Estimated by a model fitted to DFT

When an orthorhombic W2C(010)/CaCu5-type ThIr5(0001) junction is calculated with ML-r²SCAN+rVV10, the ideal work of separation (W_sep) is 5.61 J/m^2.
We ran ML-r²SCAN+rVV10 on a CsCl-type NdHg(111)/fcc Cu(111) junction and found that its ideal work of separation (W_sep) is 2.17 J/m^2.